Estimates, from a fitted model

We take the ML-estimated elastic constant C12 of NiSi3 to be 106 GPa.